Predictions of a model fitted to DFT for possibly hypothetical materials:

compound & symmetry & system & theory & remark & result \\
\hline
amorphous Si82Al18 oxynitride with 79% N & - & - & ML-r2SCAN+rVV10 & a learned potential made the glass & Young modulus 223 GPa \\
Cd1 Ga1 P1 S1 & P3m1 & temperature: 300 & ML-r²SCAN & - & isotope-pure κ$_{ph}$ at T = 300 K, averaged over directions (BTE, r2SCAN) 22.1 W/(m K) \\
NdMg$_{2}$(100)/MgF$_{2}$(110) interface & - & - & ML-r2SCAN+rVV10 with HSE06 band edges & this method failed a lab check; 4f levels left out & φ$_{Bn}$ 1.78 eV \\
stack of two CoS monolayers & - & - & ML-r2SCAN+rVV10 & this method failed a lab check & work of adhesion 0.412 J m-2 \\
Lu$_{6}$ScIn$_{5}$O$_{18}$ (lutetium scandium indium oxide) & Cm & (001) facet, from the bulk band edges & ML-r²SCAN & - & valence band maximum below the vacuum level 5.87 eV \\
Al0.375Ga0.625As/In0.3125Ga0.6875As0.1875P0.8125 on GaAs(001) & - & - & ML-HSE06 with spin–orbit coupling & this method failed a lab check & hole barrier from Al$_{0.375}$Ga$_{0.625}$As into In$_{0.3125}$Ga$_{0.6875}$As$_{0.1875}$P$_{0.8125}$ 0.12 eV \\
Ge15 H16 N4 O1 & P-1 & - & ML-r2SCAN+rVV10 & - & enthalpy of formation -0.13 eV per atom \\
HfSn(BO3)2 & R-3 & - & ML-r²SCAN & - & enthalpy of formation -2.65 eV per atom \\
In$_{2}$Sn intermetallic & C2/m & (001) facet & ML-r²SCAN & - & E$_{surf}$ 0.36 J m-2 \\
film of Pt$_{2}$Te$_{3}$(0001) on TaRu(101) & - & - & ML-r2SCAN+rVV10 & this method failed a lab check & interfacial work of separation 1.83 J m-2 \\
Y5S7 & C2/m & (100) surface & ML-r²SCAN & - & ΔE$_{ads}$(CO) at the r²SCAN level -1.09 eV \\
C1 N1 Ta2 & P-6m2 & - & ML-r²SCAN & - & resistivity ρ at 300 K 22.2 micro-ohm cm \\
solid solution of chromium in tantalum at a temperature of 800 K & - & - & ML-r²SCAN & - & free energy change per solute atom on segregation from the bulk to grain boundaries -0.61 eV \\
Mg2CO4 & Pmn21 & - & ML-r²SCAN & - & K$_{0}$ 119 GPa \\
rhombohedral Al$_{2}$O$_{3}$(01-12)/Al$_{5}$C$_{3}$N(0001) heterojunction & - & - & ML-r2SCAN+rVV10 with HSE06 band edges & - & hole barrier from Al$_{2}$O$_{3}$ into Al$_{5}$C$_{3}$N -3.01 eV \\
Y5Ga2Te & I4/mcm & - & ML-r²SCAN & - & estimated band gap E$_{g}$ 0.00 eV \\